monoclinic BaRaBe2O4 [P2_1] by ML-DFT (r2SCAN) → r2SCAN-BTE orientationally averaged lattice thermal conductivity at 300 K in the isotopically pure limit 1.6 W m⁻¹ K⁻¹
rhombohedral RbLi4InGeF12 [R-3], T = 300 K by ML-DFT (r2SCAN) → isotopically pure lattice thermal conductivity 1.5 W m⁻¹ K⁻¹
Fe2Ti2O7 [P-1], at 300 K by ML-r²SCAN+U → isotopically pure lattice thermal conductivity 5 W m⁻¹ K⁻¹
In2SnSe [I-42d] by ML-r²SCAN+rVV10 → r2SCAN-BTE orientationally averaged lattice thermal conductivity at 300 K in the isotopically pure limit 4 W m⁻¹ K⁻¹
MgZn2As2 [Pna21], at 300 K by ML-DFT (r2SCAN) → isotopically pure lattice thermal conductivity 1.5 W m⁻¹ K⁻¹
triclinic Hf4TiAlInMo2O15 [P-1], temperature: 300 by ML-DFT (r2SCAN) → r2SCAN-BTE orientationally averaged lattice thermal conductivity at 300 K in the isotopically pure limit 3 W m⁻¹ K⁻¹
trigonal LaHfBO5 [P3_1] by ML-DFT (r2SCAN) → r2SCAN-BTE orientationally averaged lattice thermal conductivity at 300 K in the isotopically pure limit 2.8 W m⁻¹ K⁻¹
tetragonal Sr3BeS4 [I-42m] by ML-DFT (r2SCAN) → r2SCAN-BTE orientationally averaged lattice thermal conductivity at 300 K in the isotopically pure limit 2.5 W m⁻¹ K⁻¹
La2TaO4Cl3 [Pmmn], at 300 K by ML-DFT (r2SCAN) → isotopically pure lattice thermal conductivity 2.9 W m⁻¹ K⁻¹
monoclinic Sr2Pd(OH)8 [P2_1/c], T = 300 K by ML-DFT (r2SCAN) → isotopically pure lattice thermal conductivity 2.3 W m⁻¹ K⁻¹
orthorhombic BaSrMgAs2 [Cmc2_1], temperature: 300 by ML-DFT (r2SCAN) → r2SCAN-BTE orientationally averaged lattice thermal conductivity at 300 K in the isotopically pure limit 2.2 W m⁻¹ K⁻¹
HgAl2Se4 [Fd-3m] by ML-r²SCAN+rVV10 → r2SCAN-BTE orientationally averaged lattice thermal conductivity at 300 K in the isotopically pure limit 2.2 W m⁻¹ K⁻¹
triclinic Sr4ZrN4 [P-1] by ML-DFT (r2SCAN) → r2SCAN-BTE orientationally averaged lattice thermal conductivity at 300 K in the isotopically pure limit 2.9 W m⁻¹ K⁻¹
rhombohedral ordered Mg2Ge0.5Si0.5 [R-3m], T = 300 K by ML-DFT (r2SCAN) → isotopically pure lattice thermal conductivity 7 W m⁻¹ K⁻¹
Hf3Zr6SnMoO23 [P3], at 300 K by ML-DFT (r2SCAN) → isotopically pure lattice thermal conductivity 2.6 W m⁻¹ K⁻¹
Ac2CoHfO6 [P21/c], at 300 K by ML-r²SCAN+U → isotopically pure lattice thermal conductivity 3 W m⁻¹ K⁻¹